Surrogate-model predictions

[surrogate HSE06] cubic diamond (carbon), Si_C-C_i pair: binding energy E_b for neutral pair from neutral constituents (isolated defects minus complex) = 1.21 eV
[estimated HSE06] c-boron nitride, Be_i-Co_i pair: binding energy E_b for Be_i^0 + Co_i^- → (Be_i-Co_i)^- (isolated defects minus complex) = 1.32 eV
[ML-predicted HSE06] ZrO2 (space group P42/nmc), Ar migration by the interstitial mechanism, tetragonal, charge 0: migration barrier = 1.26 eV
[surrogate HSE06] SnO2 (space group P42/mnm), S migration by the interstitial mechanism, rutile, charge -2: migration barrier = 0.56 eV
[estimated HSE06] wurtzite aluminium nitride, C_Al-Zr_Al pair (remark: shallow levels aren't counted): trap level E_t − E_v (+/0) = 3.28 eV
[surrogate HSE06] hexagonal lanthanum(III) oxide, Sc_La-Ta_La pair: binding energy E_b for neutral pair from neutral constituents (isolated defects minus complex) = 0.24 eV
[ML-predicted HSE06] cubic yttrium(III) oxide, N_O-Sb_Y pair (remark: shallow levels aren't counted): trap level E_t − E_v (6+/5+) = 0.58 eV
[ML-HSE06] beta-trisilicon tetranitride, C_N-Sn_Si pair (remark: shallow levels aren't counted): trap level E_t − E_v (0/−) = 2.06 eV
[ML-HSE06] zinc blende carborundum, Cr_i-Mn_i pair (remark: shallow levels aren't counted): trap depth E_c − E_t (+/0) = 0.09 eV
[surrogate HSE06] InGaZnO4 (indium gallium zinc oxide) (space group P2/m), Mn_Zn-Co_i pair, ordered arrangement of the alloy atoms: binding energy E_b for Mn_Zn^0 + Co_i^+ → (Mn_Zn-Co_i)^+ (isolated defects minus complex) = 0.16 eV
[estimated r²SCAN] wurtzite zinc(II) oxide, interstitial Re diffusion, 2+ charge state: migration barrier = 1.05 eV
[ML-estimated HSE06] HfO2 (hafnium dioxide) (space group Pca21), As_Hf-V_O pair: binding energy E_b for As_Hf^- + V_O^0 → (As_Hf-V_O)^- (isolated defects minus complex) = 1.46 eV
[surrogate HSE06] wurtzite gallium(III) nitride, Cd_Ga-Si_N pair: binding energy E_b for Cd_Ga^- + Si_N^0 → (Cd_Ga-Si_N)^- (isolated defects minus complex) = 0.41 eV
[ML-predicted HSE06] 2H-molybdenum(IV) sulfide (space group P63/mmc), Nb_Mo-Fe_i pair: binding energy E_b for Fermi energy at the valence band edge (isolated defects minus complex) = 0.98 eV
[surrogate HSE06] cuprite dicopper oxide, C_Cu-Cl_O pair: binding energy E_b for neutral pair from neutral constituents (isolated defects minus complex) = 1.8 eV
[ML-HSE06] SiO2 (space group P3221), Be migration by the interstitial mechanism, α-quartz, charge 0: migration barrier = 1.39 eV
[ML-HSE06] diamond cubic elemental silicon (space group Fd-3m), H_i-Ni_i pair: binding energy E_b for neutral pair from neutral constituents (isolated defects minus complex) = 0.45 eV
[ML-HSE06] rutile titania (space group P42/mnm), As_O-V_O pair: binding energy E_b for As_O^- + V_O^2+ → (As_O-V_O)^+ (isolated defects minus complex) = 0.68 eV